Meanwhile, the ML-estimated Poisson's ratio ν of Cd0.2B4.022C is 0.18.